Values estimated by a neural network (not simulated directly):

MgGeSe2 [Pm] was studied in ML-r2SCAN+rVV10, where its D_calc equals 4.45 g/cm^3. monoclinic V4Bi5NaO18 [Cm] was studied in ML-DFT-HSE06, where its net spin moment equals 0.000 Bohr magnetons per atom. tetragonal CaBaSi4O10 [P4/ncc] was studied in ML-r2SCAN and HSE06, where its electronic polarizability volume equals 18.5 Å³ per formula unit. monoclinic InY2Cs3S6 [C2/m] was studied in ML-r2SCAN+rVV10 shifted to the HSE06 gap, where its Δn(589 nm) equals 0.100. Within ML-DFT-r2SCAN, orthorhombic W6Sn9ScMg [Fmmm] is found to have a universal anisotropy of 0.269. Dy on the Ge site in AuDy3GeSe7 [P6_3] (growth conditions most conducive to defect formation) was studied in ML-r2SCAN with HSE06 band edges (remark: further charges may be stable), where its formation energy E_f of the defect with charge 0 for a Fermi level at the top of the valence band equals 2.75 eV. Within ML-DFT-r2SCAN, orthorhombic Au11Y3 [Immm] is found to have a negative of the ratio of the real to the imaginary part of the permittivity at 633 nm of 0.61. Within ML-DFT-r2SCAN, tetragonal Ni5ScGe [P4/mmm] is found to have an estimated band gap with SOC of 0.00 eV. triclinic ScAc3Li4Ba4Te12 [P-1] was studied in ML-r2SCAN+SOC, where its spin-splitting energy ΔE (CB) equals 0.0 meV. Within ML-DFT-r2SCAN, ScZr2Ir4Zn [R-3m] is found to have an rms band velocity at the Fermi level of 4.66 ×10⁵ m/s. Within ML-r2SCAN+U and HSE06, triclinic MnCuF6 [P-1] is found to have a Δn of 0.064. Within ML-r2SCAN+U, eriochalcite (CuCl2·2H2O) (absolute temperature 300 K) is found to have a percentage of lattice thermal conductivity from wave-like tunnelling of 20.4.